Formula & Symmetry & Case & Theory & Remark & Result \\
\hline
Mg2Au on 4H-SiC(0001) & - & - & ML-r²SCAN with HSE06 band edges & this method failed a lab check & Ec − EF at the interface 1.30 eV \\
CdSe0.125Te0.875/Cd0.0625Mg0.9375Se0.375Te0.625 on CdTe(001) & - & - & ML-HSE06 + spin-orbit coupling & this method failed a lab check & conduction band offset ΔEc (positive if lower in CdSe₀.₁₂₅Te₀.₈₇₅) 0.78 eV \\
InAsSb (Sb fraction 0.125)/AlAs on a (001) InAs substrate & - & - & ML-HSE06 + spin-orbit coupling & this method failed a lab check & valence band offset ΔEv (positive if lower in AlAs) 0.37 eV \\
Sr3Pd2Al & Pnma & (001) surface & ML-r2SCAN meta-GGA & - & γ_surf 0.55 J/m^2 \\